Estimates for ideal, clean interfaces

CuInS2(110)/CdTe(110) interface; ML-predicted r2SCAN+rVV10; interface separation energy: 0.37 J/m2
ZrH2(101)/Mo3Si(100) interface; ML-predicted r2SCAN+rVV10; interface separation energy: 2.82 J/m2
Fd-3m TiW(111) [bcc (111)] on P-3m1 Sc2C(0001); ML-predicted r2SCAN+rVV10; interface separation energy: 3.03 J/m2
Cmc21 SrBi2Ta2O9(100) on Fd-3m MgAl2O4(110); ML-predicted r2SCAN+rVV10; interface separation energy: 2.11 J/m2
DyH2(111)/BP(111)A interface; ML-predicted r2SCAN+rVV10 (remark: this method failed a lab check: work of separation); interface separation energy: 2.37 J/m2
ZrSi2(010)/NaF(100) interface; ML-predicted r2SCAN+rVV10 (remark: this method failed a lab check: work of separation); interface separation energy: 0.64 J/m2
PdSi(011)/FeNi(101) interface; ML-predicted r2SCAN+rVV10; interface separation energy: 3.26 J/m2
Ni3B(010)/cubic TaN(100) interface; ML-predicted r2SCAN+rVV10; interface separation energy: 3.87 J/m2
MoSi2(001)/DyH2(110) interface; ML-predicted r2SCAN+rVV10; interface separation energy: 2.05 J/m2
I4/m Nb5Se4(110) on P6/mmm YGa2(10-11); ML-predicted r2SCAN+rVV10; interface separation energy: 1.31 J/m2
W(110) on MoO3(100) (molybdite structure); ML-predicted r2SCAN+rVV10 (remark: this method failed a lab check: a work of adhesion's change between two substrates); work of interfacial separation per unit area: 2.04 J/m2
Pm-3m RuAl(100) on Pmmn Cu3Al(021); ML-predicted r2SCAN+rVV10; interface separation energy: 4.22 J/m2
PtSb(10-11)/PaIr3(100) interface; ML-predicted r2SCAN+rVV10; interface separation energy: 3.12 J/m2
Pm-3m YPd3(111) on P63/mmc Lu(0001); ML-predicted r2SCAN+rVV10; interface separation energy: 3.46 J/m2
InSb(100)/MgO(100) interface; ML-predicted r2SCAN+rVV10; interface separation energy: 0.42 J/m2
TiSi2(010) (C49 type)/Pt3Sn(111) interface; ML-predicted r2SCAN+rVV10 (remark: this method has passed no lab check, and failed one on pairs that react); work of interfacial separation per unit area: 3.43 J/m2
aluminium diboride-type MgB2(10−11)/Bi(0001) interface; ML-predicted r2SCAN+rVV10 (remark: this method has passed no lab check, and failed one on pairs that react); work of interfacial separation per unit area: 0.93 J/m2
NiB(010)/CdSnAs2(110) interface; ML-predicted r2SCAN+rVV10 (remark: this method failed a lab check: work of separation); interface separation energy: 1.28 J/m2
TiH2(112)/tetragonal BaTiO3(100) interface; ML-predicted r2SCAN+rVV10 (remark: this method failed a lab check: work of separation); interface separation energy: 2.13 J/m2
TaN(11-20) [P-6m2]/Li2PdO2(011) interface; ML-predicted r2SCAN+rVV10 (remark: this method failed a lab check: work of separation); interface separation energy: 3.41 J/m2
TbMg(111)/K3Sb(0001) interface; ML-predicted r2SCAN+rVV10 (remark: this method failed a lab check: work of separation); interface separation energy: 0.79 J/m2
Au(110)/MoB2(10-11) interface; ML-predicted r2SCAN+rVV10; interface separation energy: 3 J/m2
Ta2N(11-2-1)/CrB(010) interface; ML-predicted r2SCAN+rVV10; interface separation energy: 5.99 J/m2
Sr2Nb2O7(010)/LaRhO3(001) interface; ML-predicted r2SCAN+rVV10; interface separation energy: 1.19 J/m2